Machine-learning estimates for known or invented materials (not calculations)

We ran ML-r2SCAN+rVV10 on Co(0001)/SrF2(110) (fluorite structure) (remark: this method failed a lab check) and found that its W_adh (upper limit 2 × metal surface energy) is 0.51 J/m2. We ran ML-r2SCAN+rVV10 on Cr(110) on WSi2(001) (molybdenum disilicide structure) (remark: this method failed a lab check) and found that its W_adh (upper limit 2 × metal surface energy) is 4.22 J/m2. We ran ML-r2SCAN+rVV10 on Ir(111) on Mo2C(101) (ζ-Fe2N structure) (remark: this method failed a lab check) and found that its W_adh (upper limit 2 × metal surface energy) is 4.49 J/m2. We ran ML-r2SCAN+rVV10 on Au(111)/SrF2(111) (fluorite structure) (remark: this method failed a lab check) and found that its W_adh (upper limit 2 × metal surface energy) is 0.424 J/m2.